Estimated by a model fitted to DFT

fcc Co (111)/TiO2 (101) (P42/mnm) interface
functional: ML-predicted r²SCAN+rVV10
remark: this method failed a lab check: work of separation
work of separation: 1.75 J/m2

spinel Mg2GeO4 (110)/cubic TiCoSb (110) interface
functional: ML-predicted r²SCAN+rVV10
work of separation: 2.32 J/m2

Fm-3m Cu(100) on F-43m ScPdSb(110)
functional: ML-predicted r²SCAN+rVV10
remark: this method failed a lab check: work of separation
work of separation: 2.55 J/m2

hexagonal NbAu2 (11-20)/CsCl-type ThTe (110) interface
functional: ML-predicted r²SCAN+rVV10
work of separation: 2.48 J/m2

P-3m1 Ta2C(10-10) on Pm-3m CsBr(110)
functional: ML-predicted r²SCAN+rVV10
remark: this method failed a lab check: work of separation
work of separation: 0.77 J/m2

rhombohedral Ti8C5 (01-15)/orthorhombic CaTi2O4 (010) interface
functional: ML-predicted r²SCAN+rVV10
work of separation: 3.37 J/m2

orthorhombic Ca3VN3 (001)/tetragonal CuGaSe2 (110) interface
functional: ML-predicted r²SCAN+rVV10
work of separation: 1.3 J/m2

tetragonal MoO2 (001)/rhombohedral Al2O3 (01-12) interface
functional: ML-predicted r²SCAN+rVV10
remark: this method failed a lab check: work of separation
work of separation: 2.83 J/m2

F-43m LuNiSb(110) on I-42d CuAlSe2(101)
functional: ML-predicted r²SCAN+rVV10
work of separation: 1.47 J/m2

orthorhombic AuSn4 (001)/trigonal Sb2Te (0001) interface
functional: ML-predicted r²SCAN+rVV10
work of separation: 0.5 J/m2

tetragonal Nb5Si3 (110)/orthorhombic CrB (010) interface
functional: ML-predicted r²SCAN+rVV10
work of separation: 4.42 J/m2

cubic La (111)/α-Ti3SiC2 (0001) interface
functional: ML-predicted r²SCAN+rVV10
work of separation: 3.12 J/m2

I41md TaAs(103) on P-6m2 WN(10-10)
functional: ML-predicted r²SCAN+rVV10
work of separation: 1.03 J/m2

hexagonal NbB2 (0001)/cubic SrF2 (111) interface
functional: ML-predicted r²SCAN+rVV10
remark: this method failed a lab check: work of separation
work of separation: 0.64 J/m2

antifluorite Rh2P (111)/monoclinic TaSe3 (10-1) interface
functional: ML-predicted r²SCAN+rVV10
work of separation: 0.91 J/m2

tetragonal Mo5Si3 (110)/oP10-CrB4 (001) interface
functional: ML-predicted r²SCAN+rVV10
work of separation: 4.18 J/m2

rhombohedral Th3N4 (0001)/cubic C (111) interface
functional: ML-predicted r²SCAN+rVV10
work of separation: 3.32 J/m2

tetragonal CuAl2 (101)/CsCl-type PrCd (100) interface
functional: ML-predicted r²SCAN+rVV10
work of separation: 2.52 J/m2

orthorhombic Nb2B3 (010)/cubic ThN (111) interface
functional: ML-predicted r²SCAN+rVV10
work of separation: 3.41 J/m2

orthorhombic CaAg (001)/anti-ThCr2Si2-type Gd2BiO2 (001) interface
functional: ML-predicted r²SCAN+rVV10
work of separation: 2.05 J/m2

half-Heusler YNiSb (110)/monoclinic ZrS3 (001) interface
functional: ML-predicted r²SCAN+rVV10
work of separation: 1.21 J/m2

hcp Os (0001)/cubic LaRu2 (111) interface
functional: ML-predicted r²SCAN+rVV10
work of separation: 3.54 J/m2

Pt (111)/wolframite-type ZnWO4 (010) stack
functional: ML-predicted r²SCAN+rVV10
remark: this method failed a lab check: a work of adhesion's change between two substrates
work of separation: 0.82 J/m2

bcc Mo (111)/A15 Nb3Au (111) interface
functional: ML-predicted r²SCAN+rVV10
work of separation: 5.6 J/m2